Within ML-r2SCAN+rVV10, glassy WO3-BaO-Y2O3 (molar ratio 71.1:25.8:3.1) (remark: a learned potential made the glass) is found to have a Young's modulus of 36 GPa. the Y2Rh2Ga (001) surface (Immm, no. 71) was studied in ML-r²SCAN, where its surface energy equals 1.3 J/m2. H31C24SN7O4 (Amm2, no. 38) was studied in ML-r²SCAN, where its shear modulus equals 6 GPa. HfPTe (Immm, no. 71) was studied in ML-r²SCAN, where its formation energy equals -1.0 eV/atom. Within ML-r²SCAN, RbBa2Nb3O10 (P4/mmm, no. 123) is found to have a formation energy of -3.1 eV/atom. the a-SiO2/a-HfO2 heterostructure with a ternary oxide interlayer of 75 cation% Ga and 25 cation% Cs was studied in ML-r²SCAN (remark: a learned potential made the glass; this method failed a lab check; the HfO2 is largely crystalline), where its threshold shift equals -0.54 V. glassy Si53In28Ge19 was studied in ML-r2SCAN+rVV10 (remark: a learned potential made the glass), where its Young's modulus equals 78 GPa. Within ML-r2SCAN with HSE06's shift, glassy Ge34Si29Se26Te11 (remark: a learned potential made the glass; this method failed a lab check) is found to have a predicted Tauc gap of 0.9 eV.